Values estimated by a neural network for known or invented materials (not simulated directly).

an AlGaAs (75% Al)/SiGe (90.625% Ge) heterostructure, coherently strained to (110)-oriented Ge was studied in ML-HSE06 + SOC (remark: this method failed a lab check), where its ΔE_v (first layer relative to the second layer) equals -1.03 eV.